Q: What does ML-r²SCAN give for the tetragonal Ga3Nb2 (121) surface (P4/m, tetragonal)?
A: The vacuum work function is 4.45 eV.

Q: What does ML-r²SCAN give for Ta5Si3 on AlGaSb2(001)?
A: The areal energy density of the interface is 1.39 J/m².

Task: estimate the ML-r²SCAN result for amorphous Sb58Se23Te19 (remark: a learned potential made the glass).
Answer: low-frequency dielectric constant 41.8

Q: What does ML-r²SCANh give for Cd2Ti3O8 (P31c)?
A: The static dielectric constant ε_0 is 39.5.